Approximate values from a learned model for real and hypothetical materials (not simulated directly).

## Ca2MnSi (Pnma)
ML-r2SCAN meta-GGA results
FM stabilisation energy against the most favourable competing order: -67 meV per magnetic atom

## In0.75Ga0.25As/In0.375Al0.625As0.5625P0.4375 on Al0.1875Ga0.8125Sb(001)
ML-HSE06 + spin-orbit coupling results
estimated bandgap of In0.75Ga0.25As: 0.232 eV